Machine-learning estimates, not calculations

According to surrogate hybrid DFT (HSE06), the W–vacancy pair moving on the Ga sublattice in gallium(III) antimonide (charge state +1) has a migration barrier of 1.97 eV.

At the ML-predicted hybrid DFT (HSE06) level, Sb hopping between interstitial positions in corundum aluminium oxide (#167) (charge state +3) shows a migration barrier of 2.85 eV.

At the ML-predicted DFT (r2SCAN) level, vanadium hopping between interstitial positions in zircon-type hafnium orthosilicate (#141) (charge state +3) shows a migration barrier of 0.69 eV.

At the ML-estimated DFT (r2SCAN) level, Sn hopping between interstitial positions in 4H-carborundum (#186) (charge state +4) shows a migration barrier of 3.47 eV.

At the ML-predicted DFT (r2SCAN) level, the F–vacancy pair moving on the Co sublattice in hcp cobalt metal (#194) shows a migration barrier of 0.71 eV.

At the surrogate DFT (r2SCAN) level, Si hopping between interstitial positions in fluorite-type calcium difluoride (#225) (charge state +2) shows a migration barrier of 1.43 eV.

According to surrogate DFT (r2SCAN), Co migration by the interstitial mechanism in ZrO2 (P42/nmc) (tetragonal, charge +3) has a migration barrier of 2.63 eV.

According to ML-estimated hybrid DFT (HSE06), the Cl–vacancy pair moving on the O sublattice in bixbyite yttrium(III) oxide (#206) (charge state +1) has a migration barrier of 2.47 eV.

According to estimated hybrid DFT (HSE06), Al migration by the interstitial mechanism in HfO2 (P21/c) (monoclinic, charge +1) has a migration barrier of 2.71 eV.

According to surrogate DFT (r2SCAN), Si migration by the interstitial mechanism in WS2 (P63/mmc) (bulk 2H, charge +2) has a migration barrier of 1.27 eV.

According to ML-predicted DFT (r2SCAN), the Cd–vacancy pair moving on the Si sublattice in elemental silicon (charge state +1) has a migration barrier of 1.6 eV.

At the ML-estimated DFT (r2SCAN) level, Zr migration by the interstitial mechanism in ZnTe (F-43m) (zinc-blende, charge +1) shows a migration barrier of 1.61 eV.

According to ML-estimated DFT (r2SCAN), vanadium hopping between interstitial positions in aluminium nitride (charge state 0) has a migration barrier of 2.03 eV.

At the surrogate DFT (r2SCAN) level, Si hopping between interstitial positions in aluminium arsenide (charge state +4) shows a migration barrier of 2.02 eV.

At the ML-estimated DFT (r2SCAN) level, the Sb–vacancy pair moving on the Ge sublattice in germanium (charge state 0) shows a migration barrier of 0.95 eV.

At the ML-DFT (r2SCAN) level, P hopping between interstitial positions in ordered crystalline indium gallium zinc oxide (#10) (charge state +1) shows a migration barrier of 1.19 eV.

At the ML-estimated DFT (r2SCAN) level, Mo migration by the interstitial mechanism in ZnO (P63mc) (wurtzite, charge +6) shows a migration barrier of 1.84 eV.

At the ML-DFT (r2SCAN) level, Cr hopping between interstitial positions in rutile germanium oxide (#136) (charge state +1) shows a migration barrier of 0.9 eV.

According to estimated DFT (r2SCAN), the Cu–vacancy pair moving on the Au sublattice in gold has a migration barrier of 0.66 eV.

At the ML-estimated DFT (r2SCAN) level, vanadium hopping between interstitial positions in gallium(III) phosphide (charge state +1) shows a migration barrier of 1.06 eV.

At the estimated DFT (r2SCAN) level, the Ti–vacancy pair moving on the Cd sublattice in cadmium(II) telluride (charge state 0) shows a migration barrier of 1.56 eV.

According to surrogate DFT (r2SCAN), Au migration by the interstitial mechanism in Cu2O (Pn-3m) (cuprite, charge +1) has a migration barrier of 0.55 eV.

At the estimated DFT (r2SCAN) level, Nb hopping between interstitial positions in bulk 2H-molybdenum(IV) sulfide (#194) (charge state +5) shows a migration barrier of 1.65 eV.

According to estimated hybrid DFT (HSE06), S migration by the vacancy mechanism in LiTaO3 (R3c) (rhombohedral, on O's site, paired with a vacancy of O, charge 0) has a migration barrier of 3.94 eV.

According to ML-estimated DFT (r2SCAN), Ge hopping between interstitial positions in garnet Y$_{3}$Al$_{5}$O$_{12}$ (#230) (charge state +2) has a migration barrier of 0.9 eV.

At the surrogate DFT (r2SCAN) level, N migration by the interstitial mechanism in Ga2O3 (C2/m) (β-phase, charge -3) shows a migration barrier of 1.49 eV.

At the ML-DFT (r2SCAN) level, the Cd–vacancy pair moving on the Sn sublattice in rutile stannic oxide (#136) (charge state -6) shows a migration barrier of 2.14 eV.

According to estimated DFT (r2SCAN), As migration by the vacancy mechanism in TiC (Fm-3m) (rock-salt, on C's site, paired with a vacancy of C) has a migration barrier of 4.48 eV.

According to surrogate hybrid DFT (HSE06), Mn hopping between interstitial positions in bixbyite scandium(III) oxide (#206) (charge state +1) has a migration barrier of 1.07 eV.

At the ML-estimated DFT (r2SCAN) level, Re hopping between interstitial positions in diamond-cubic carbon (#227) (charge state 0) shows a migration barrier of 3.33 eV.

At the estimated DFT (r2SCAN) level, Pd migration by the vacancy mechanism in Rh (Fm-3m) (fcc, on Rh's site, paired with a vacancy of Rh) shows a migration barrier of 1.84 eV.

At the estimated DFT (r2SCAN) level, Ga migration by the vacancy mechanism in NiSi2 (Fm-3m) (fluorite-type, on Ni's site, paired with a vacancy of Ni) shows a migration barrier of 3.46 eV.